ML-r2SCAN gives Ti2AlN deposited on ZnO(10-10) an interfacial energy γ of -3.59 J/m^2.

ML-r2SCAN gives RuZn3 deposited on BAs(110) an interfacial energy γ of 1.27 J/m^2.

ML-r2SCAN predicts that CaSi deposited on CdZnTe2(110) has an interfacial energy γ of -0.85 J/m^2.

ML-r2SCAN gives Pt on AlSb(110) an interfacial energy γ of -2.91 J/m^2.

ML-r2SCAN gives PdSn3 on Si(111) an interfacial energy γ of 0.55 J/m^2.

ML-r2SCAN gives FeB4 deposited on β-Ga2O3(001) an interfacial energy γ of 1.97 J/m^2.

ML-r2SCAN gives ScB2 deposited on AlGaSb2(110) an interfacial energy γ of 1.21 J/m^2.

ML-r2SCAN gives Pd2Ge deposited on BP(110) an interfacial energy γ of 1.83 J/m^2.

ML-r2SCAN gives ErBi deposited on ZnO(000-1) an interfacial energy γ of -3.07 J/m^2.

ML-r2SCAN gives NbZn3 on BP(001) an interfacial energy γ of 1.36 J/m^2.

ML-r2SCAN gives ZrPt3 deposited on BeTe(110) an interfacial energy γ of 1.09 J/m^2.

ML-r2SCAN gives TiRu deposited on diamond(111) an interfacial energy γ of 3.28 J/m^2.